Estimates for ideal, clean interfaces

| Crystal | Method | Remark | Work of separation [J/m²] |
|---|---|---|---|
| P6/mmm NbAu2(11-20) on Fm-3m Ac(111) | ML-predicted r2SCAN+rVV10 | - | 2.88 |
| film of SrHg (100) on Ni (111) | ML-predicted r2SCAN+rVV10 | - | 2.51 |
| film of Ac (111) on Ni₃S₂ (101̄1) | ML-predicted r2SCAN+rVV10 | - | 2.31 |
| film of NdSe₂ (100) on TaBO₄ (110) | ML-predicted r2SCAN+rVV10 | - | 0.7 |
| film of TiC (100) on La₂BiO₂ (103) | ML-predicted r2SCAN+rVV10 | - | 1.24 |
| film of LuIr₂ (111) on HfTe₂ (0001) | ML-predicted r2SCAN+rVV10 | - | 1.41 |
| Pd (001) deposited on ScPO₄ (100) | ML-predicted r2SCAN+rVV10 | this method failed a lab check: a work of adhesion's change between two substrates | 0.82 |
| Cr (110) deposited on SnO (001) | ML-predicted r2SCAN+rVV10 | this method failed a lab check: a work of adhesion's change between two substrates | 1.62 |
| Pm-3m YZn(100) on Fm-3m KCl(100) | ML-predicted r2SCAN+rVV10 | this method failed a lab check: work of separation | 0.35 |
| P63/mmc Be(0001) on P6/mmm YGa2(10-11) | ML-predicted r2SCAN+rVV10 | - | 2.32 |
| Rh (111) deposited on ReB₂ (112̄0) | ML-predicted r2SCAN+rVV10 | this method has passed no lab check, and failed one on pairs that react | 5.24 |
| Y (0001) deposited on TaC (001) | ML-predicted r2SCAN+rVV10 | this method has passed no lab check, and failed one on pairs that react | 2.91 |
| Fddd TiGe2(010) on Fm-3m ThN(100) | ML-predicted r2SCAN+rVV10 | - | 1.74 |
| Ga (010) deposited on MoB₂ (011̄2) | ML-predicted r2SCAN+rVV10 | this method has passed no lab check, and failed one on pairs that react | 2.7 |
| P4/mbm Mo3B2(100) on P4/mbm V3B2(110) | ML-predicted r2SCAN+rVV10 | - | 5.57 |
| film of FeP₂ (101) on ZnGa₂O₄ (100) | ML-predicted r2SCAN+rVV10 | - | 2.09 |
| film of TiSi₂ (021) (Cmcm) on TaAs (101) | ML-predicted r2SCAN+rVV10 | - | 2.75 |
| film of LaZn (111) on 4H SiC (0001)A | ML-predicted r2SCAN+rVV10 | this method failed a lab check: work of separation | 3.66 |
| Im-3m Fe(100) on P21/c MoO2(100) | ML-predicted r2SCAN+rVV10 | - | 2.63 |
| film of Ta₅B₆ (111) on SrNiF₆ (112̄0) | ML-predicted r2SCAN+rVV10 | this method failed a lab check: work of separation | 3.44 |
| film of Hf (0001) on Bi₂Te₃ (0001) | ML-predicted r2SCAN+rVV10 | this method failed a lab check: work of separation | 2.22 |
| film of hexagonal MoS₂ (0001) on Ca₂AsI (0001) | ML-predicted r2SCAN+rVV10 | - | 0.18 |
| film of AgLaOS (001) on NdSF (001) | ML-predicted r2SCAN+rVV10 | - | 1.23 |
| Imm2 Cu2SnTe3(101) on Fd-3m ZrMo2(100) | ML-predicted r2SCAN+rVV10 | - | 2.93 |
| P63/mmc VP(10-10) on Fd-3m TiW(110) [bcc (110)] | ML-predicted r2SCAN+rVV10 | - | 3.92 |
| film of Ba₂CaWO₆ (101) on hexagonal MoTe₂ (0001) | ML-predicted r2SCAN+rVV10 | - | 0.41 |
| Os(0001) on PbO(001) (litharge structure) | ML-predicted r2SCAN+rVV10 | this method failed a lab check: a work of adhesion's change between two substrates | 1.07 |
| film of Nb₂GaC (0001) on AlNbO₄ (001) | ML-predicted r2SCAN+rVV10 | this method failed a lab check: work of separation | 2.04 |
| Pt₃Sn (111) deposited on Ti-ended Ti₂GaC (0001) | ML-predicted r2SCAN+rVV10 | this method has passed no lab check, and failed one on pairs that react | 4.96 |
| film of SrAl₄O₇ (001) on YF₃ (010) | ML-predicted r2SCAN+rVV10 | - | 1.68 |
| film of Hf₂Te (001) on MnGa (001) | ML-predicted r2SCAN+rVV10 | - | 2.03 |
| film of ThN (111) on Zr₃O (101̄1) | ML-predicted r2SCAN+rVV10 | - | 2.54 |